* orthorhombic Sc3Mn4P4 (Immm, No. 71), (001) face: ML-DFT-r2SCAN surface energy σ 1.46 J m-2
* HgCdTe2 (P-4m2), Cd migration by the vacancy mechanism, charge: 2, path: the easiest: ML-r2SCAN+rVV10 on a learned potential's paths migration barrier E_m 1.05 eV
* TiSi7C8 (Immm): ML-r2SCAN+rVV10 hole effective mass m_p* 0.77 m_e
* Ru3In2Ge (P-3m1): ML-DFT-r2SCAN bulk modulus 199 GPa
* amorphous Ge5Sb14Se81: ML-r2SCAN+rVV10 (remark: a learned potential made the glass) energy of formation ΔE_f -0.03 eV atom⁻¹
* amorphous Ge20Ga15As21Se21Te23: ML-r2SCAN+D3 (remark: a learned potential made the glass) predicted E_g (without band tails) 1.30 eV
* Na3Ag5Br8 (R-3m): ML-r2SCAN+rVV10 hole effective mass m_p* 0.99 m_e
* monolayer BiOI on Sc(0001): ML-r2SCAN+rVV10 with HSE06 band edges (remark: this method failed a lab check) electron barrier height -0.79 eV